Surrogate-model predictions

Hf₃AlN (010) deposited on NbRu (101) by surrogate r2SCAN+rVV10 → work of separation 4.56 J/m²